Compound & Space group & Theory & d ln M/d ln V \\
\hline
RuNO4 & Pa-3, #205 & ML-r2SCAN meta-GGA & 0.7 \\
Mg4Co2Sn5 & C2/m, #12 & ML-r2SCAN meta-GGA & 4.2 \\
Mn6B20Ir10Au3 & P3, #143 & ML-r2SCAN meta-GGA & 1.1 \\
BiCu2VO6 & P-1 & ML-r2SCAN meta-GGA & 0.1 \\